README: all listed values are machine-learned estimates of what the stated method would give and should not be cited as calculations or measurements. Some random noise has been added.

The ML-predicted HSE06 prediction for the neutral-pair binding energy of a pair of adjacent defects in litharge-type SnO comprising a single F atom replacing O and an interstitial Nb atom is 0.0 eV.
The ML-predicted r2SCAN result for the relaxed work of separation of the Cr(110)/rock salt-type NbN(110) interface after the addition of 1/2 ML of N (remark: not checked against measurements) is about 3.03 J/m².
With ML-predicted r2SCAN, the segregation energy (best interface site versus semiconductor bulk, negative values favour pile-up) for one Sn atom in place of a host Si atom at the Si(001) face beneath a layer of Ti3Sb (remark: an idealized interface) is -0.3 eV.
In the ML-predicted r2SCAN description of rock salt-type ZrN(110) coated with Mo(110), with 5.6e14 B atoms per square centimetre at the boundary (remark: not checked against measurements), the work of adhesion (energy per area to part the interface into relaxed surfaces, leaving the impurity where the energy is lower) is about 3.76 J/m2.
Estimated pair binding energy (neutral charge states, negative if unbound) for As substituting for C with Ge substituting for Si as its nearest neighbour in 4H-SiC (ML-predicted HSE06): 1.3 eV.
For a system consisting of the Pt(001)/InTaO4(010) (wolframite structure) interface with 13.1 atoms of B per square nanometre (remark: this method failed a lab check: a work of adhesion's change between two substrates), the ML-predicted r2SCAN+rVV10 interfacial work of separation is 2.3 J/m2.
With the ML-predicted HSE06 functional, the binding energy (energy released when two neutral defects form a neutral pair) for a defect pair in Si (Fd-3m) with a substitutional F atom next to Zn occupying one Si site works out to about 2.3 eV.
Applied to the Ta(110)-on-Ti2N(111) (anti-rutile structure) interface carrying Mg at 0.50 monolayer coverage (remark: this method has passed no lab check, and failed one on pairs that react), ML-predicted r2SCAN+rVV10 gives the work of separation (relaxed, with the impurity staying on whichever surface gives the lower energy) as about 1.8 J/m².
At the ML-predicted r2SCAN+rVV10 level, the interfacial work of separation (both surfaces relaxed, impurity retained by the one that binds it more strongly) for W(110) deposited over B at an areal density of 5.7 nm^-2 on Ta2C(01-11) (anti-CdI2 structure) (remark: this method has passed no lab check, and failed one on pairs that react) is 5.1 J/m2.
As for the Tl(0001)/TiC(001) (rock salt structure) interface after the addition of N at 1.21 monolayer coverage (remark: this method has passed no lab check, and failed one on pairs that react), the relaxed adhesion energy (work per area to split the interface, minimized over which surface keeps the impurity) with ML-predicted r2SCAN+rVV10 comes out at 0.7 J/m2.
The binding energy (neutral pair relative to its separate neutral parts, positive if bound) for Zr on the Ge sublattice and an extra Pd atom between lattice sites in adjacent positions in the SiGe, ordered as zinc blende (the real alloy is random) lattice, according to ML-predicted HSE06, is about 2.1 eV.
We consider a complex of vanadium occupying one Si site and substitutional Li on the Si site at nearest-neighbour separation in silicon, for which the ML-predicted HSE06 binding energy (cost of moving the two defects far apart, all species neutral) is 3.1 eV.
In the case of an interstitial H atom at an interface site in the Nb5Si3/SiGe(001) stack (remark: an idealized interface), the bulk-to-interface segregation energy from ML-predicted r2SCAN is about -1.50 eV.
Property: binding energy (drop in energy from two distant neutral defects to one neutral pair); system: SiGe (F-43m) with Zn on the Ge sublattice sitting right next to the Bi-on-Ge substitution; ML-predicted HSE06 value: about 1.7 eV.
ML-predicted r2SCAN puts the interface segregation energy (referenced to the dopant inside the semiconductor, negative if the best interface site attracts it) for Be occupying one Si site at the Sc/Si(001) interface (remark: an idealized interface) at about -2.3 eV.
